Surrogate-model predictions

1. InGaZnO4 (space group P2/m), (O_Zn + V_In) complex, ordered alloy phase: ML-HSE (remark: shallow levels aren't counted) (3-/2-) triple acceptor level above the valence band 2.58 eV
2. AlN, pair made of a substitutional phosphorus impurity at the aluminum site and a vanadium interstitial defect: ML-HSE (remark: shallow levels aren't counted) (2+/3+) triple donor level above the valence band 2.64 eV
3. zinc-blende SiGe (space group F-43m), Mg on Ge's site next to Sb on Si's site, an ordered alloy: ML-HSE (remark: shallow levels aren't counted) (-/+) transition level above the valence band 0.05 eV
4. alpha-quartz SiO2 (space group P3_221), pair made of a copper interstitial defect and a vanadium interstitial defect: estimated HSE (remark: shallow levels aren't counted) (-/0) acceptor level above the valence band 6.93 eV
5. sinoite (Si2N2O), (N_O + Co_i) complex: estimated HSE (remark: shallow levels aren't counted) (0/+) donor level above the valence band 2.18 eV
6. h-BN (space group P6_3/mmc), (Ge_B + Si_N) complex: estimated HSE (remark: shallow levels aren't counted) (+/2+) double donor level above the valence band 1.08 eV
7. 2H-MoS2 (space group P6_3/mmc), (B_Mo + Cu_Mo) complex: surrogate HSE (remark: shallow levels aren't counted) (3-/2-) triple acceptor level above the valence band 0.99 eV
8. rutile TiO2, (F_O + N_O) complex: ML-HSE (remark: shallow levels aren't counted) (0/5+) transition level above the valence band 1.53 eV
9. alpha-Al2O3, (Cu_i + F_i) complex: ML-estimated HSE (remark: shallow levels aren't counted) (0/+) donor level above the valence band 3.26 eV
10. polar orthorhombic HfO2 (space group Pca2_1), (Nb_Hf + H_i) complex: surrogate HSE (remark: shallow levels aren't counted) (-/0) acceptor level above the valence band 4.13 eV
11. hexagonal La2O3 (space group P-3m1), Ca on La's site next to I on O's site: ML-estimated HSE (remark: shallow levels aren't counted) (2+/4+) transition level above the valence band 0.64 eV
12. bromellite (BeO), (Sc_Be + Zr_Be) complex: ML-predicted HSE (remark: shallow levels aren't counted) (0/+) donor level above the valence band 7.2 eV